Machine-learning estimates, not calculations

formula  symmetry  system  method  result
zinc-blende InP  -  Ba_In-Mg_In complex  ML-estimated HSE06  binding energy in the neutral charge state 0.73 eV
alpha-quartz GeO2  P3121  Ni at a site normally held by Ge and the Hf-on-Ge substitution side by side  ML-HSE06  energy lowering upon pairing, Hf_Ge(0) + Ni_Ge(-1) → Hf_Ge–Ni_Ge(-1) 0.32 eV
3C-SiC  F-43m  first-neighbour pair formed by Ge substituting for Si and the O_C substitutional defect  estimated HSE06  binding energy (positive if they attract) (Fermi level at the conduction band's bottom) 0.31 eV
β-Ga2O3  -  substitutional Na on the Ga site paired with a single Zn atom replacing Ga at nearest-neighbour distance  ML-HSE06  defect-pair binding energy for Na_Ga(0) + Zn_Ga(+1) → Na_Ga–Zn_Ga(+1) 0.93 eV
α-quartz SiO2  -  first-neighbour pair formed by Fe on the Si sublattice and an interstitial H atom  ML-estimated HSE06  binding energy for Fe_Si(-1) + H_i(+1) → Fe_Si–H_i(0) 1.74 eV
zinc-blende GaP  F-43m  one N atom in place of a host P atom next to Al substituting for Ga  estimated HSE06  binding energy (positive if they attract) (Fermi level at mid-gap) 0.25 eV
zinc-blende GaAs  -  one O atom in an interstitial position directly beside H at an interstitial site  estimated HSE06  binding energy of the neutral pair 0.46 eV
β-Si3N4  -  nearest-neighbor pair of substitutional Na on the Si sublattice and I at a N site  ML-predicted HSE06  neutral-state association energy 7.76 eV